* orthorhombic InSbS<sub>4</sub> (Imma, no. 74): ML-DFT-r2SCAN enthalpy of formation -0.38 eV/atom
* interface of In<sub>0.5</sub>Ga<sub>0.5</sub>P with In<sub>0.125</sub>Ga<sub>0.875</sub>As<sub>0.875</sub>P<sub>0.125</sub> grown on GaAs(001): ML-HSE06+SOC (remark: this method failed a lab check) conduction band offset of In<sub>0.125</sub>Ga<sub>0.875</sub>As<sub>0.875</sub>P<sub>0.125</sub> with respect to In<sub>0.5</sub>Ga<sub>0.5</sub>P -0.25 eV
* VIr in contact with β-Ga<sub>2</sub>O<sub>3</sub>(100): ML-r²SCAN with HSE06 band edges (remark: this method failed a lab check) n-type Schottky barrier 0.41 eV
* monolayer WS2 on PtTe2: ML-r²SCAN+rVV10 work of separation without relaxation 0.27 J m⁻²
* cubic HoPt<sub>7</sub> (Fm-3m, no. 225), (111) surface: ML-RPBE N adsorption energy (RPBE) 0.47 eV
* Ti4B3O (R-3m), (01-18) surface: ML-DFT-r2SCAN F adsorption energy (r2SCAN) -2.65 eV
* tetragonal CaPd<sub>5</sub>Hf<sub>2</sub> (I4/mmm, no. 139), (116) surface: ML-DFT-r2SCAN surface formation energy 1.47 J m⁻²
* CaGe2SnO6 (Amm2): ML-DFT-PBEsol bulk modulus B 79 GPa
* amorphous Zn<sub>0.78</sub>Ge<sub>0.11</sub>W<sub>0.11</sub>O<sub>1.33</sub>: ML-DFT-r2SCAN (remark: a learned potential made the glass) static dielectric constant 13.1
* amorphous SiH (mass density 1.691 g cm⁻³): ML-DFT-r2SCAN (remark: a learned potential made the glass) static dielectric constant 7.9
* orthorhombic BaICl (Pnma, no. 62): ML-r²SCAN+rVV10 (remark: without LO-TO splitting) ω<sub>max</sub>(Γ) 172 cm-1
* hexagonal CaMn<sub>3</sub>Pt<sub>2</sub> (P6/mmm, no. 191): ML-DFT-r2SCAN modulus of rigidity (G) 52 GPa
* orthorhombic Hf<sub>3</sub>FeAs<sub>7</sub> (Pnma, no. 62): ML-DFT-r2SCAN predicted VBM–CBM gap 0.00 eV
* orthorhombic Sr<sub>2</sub>BeHfS<sub>5</sub> (Cmc2<sub>1</sub>, no. 36), Be on the S site (BeS), in the growth regime where the defect forms most readily: ML-r²SCAN+rVV10 with HSE06 band edges (remark: further charges may be stable) defect formation energy with E<sub>F</sub> halfway between the VBM and CBM 1.26 eV
* YTe in contact with CdSe(0001): ML-DFT-r2SCAN interfacial energy -1.17 J m⁻²
* rhombohedral Cs<sub>2</sub>Sn<sub>3</sub>HfF<sub>12</sub> (R-3m, no. 166): ML-DFT-r2SCAN (remark: without LO-TO splitting) ω<sub>max</sub>(Γ) 566 cm-1
* LiAlSiO4 (I-4), Si on Li's site: ML-DFT-HSE06 (remark: further charges may be stable) E(0/+) - E<sub>VBM</sub> 5.76 eV
* interface of BiAlO<sub>3</sub> with LaGaO<sub>3</sub> grown on SrGeO<sub>3</sub>(001): an ML model of a dielectric-dependent hybrid+SOC (remark: this method failed a lab check) conduction band offset of LaGaO<sub>3</sub> with respect to BiAlO<sub>3</sub> 1.95 eV
* Lu2Ni3Bi5C3Cl15 (P-1): ML-DFT-r2SCAN bulk modulus B 19.3 GPa
* amorphous Si48La44Ti8 oxide: ML-DFT-r2SCAN (remark: a learned potential made the glass) predicted electronic gap counting tail states 3.75 eV
* interface of InAs with InAs<sub>0.8125</sub>Sb<sub>0.1875</sub> grown on GaSb(110): ML-HSE06+SOC (remark: this method failed a lab check) valence band offset of InAs with respect to InAs<sub>0.8125</sub>Sb<sub>0.1875</sub> -0.23 eV
* triclinic CsBe<sub>2</sub>Br<sub>4</sub> (P-1, no. 2): ML-r²SCAN+rVV10 predicted VBM–CBM gap 4.58 eV
* amorphous As60Al32La8 oxide: ML-DFT-r2SCAN (remark: a learned potential made the glass) ΔE<sub>f</sub> -2.43 eV/atom
* monoclinic ordered WSe<sub>0.5</sub>S<sub>1.5</sub> (Pm, no. 6), H at an interstitial site (H<sub>i</sub>): ML-r²SCAN+rVV10 with HSE06 band edges (remark: further charges may be stable) E(-/0) - E<sub>VBM</sub> 1.29 eV